{"compound": "CuRh₂Pd₈", "space_group": "C2/m", "method": "ML-r²SCAN", "N(EF) including spin-orbit coupling [per eV per atom]": 1.13}